Estimates, from a fitted model

# ML-estimated band gap [electronvolts]; ML-estimated average volume per atom [Å³]; ML-estimated Young modulus [GPa]
Zn0.56Cd0.44S, 2.93 22 67
CsLa2YbHfS7, 1.72 27 71
Zr0.22Ti0.78S3, 1.15 18.9 65
KLiWS4, 2.38 25 19.7
Bi1.77Sb0.23Te1.7Se1.3, 0.23 31 50
Cr0.05Bi1.95Se3, 0.38 28 46.7
Cu3NaHf2O6 (#15), 3.40 13.4 112
CsTi2O5, 3.31 14.6 133